Approximate values from a learned model for known or invented materials.

Calculations on BNiRh [F-43m] with ML-PBEsol+SOC yield an electrical resistivity at 300 K of 7.8 μΩ-cm.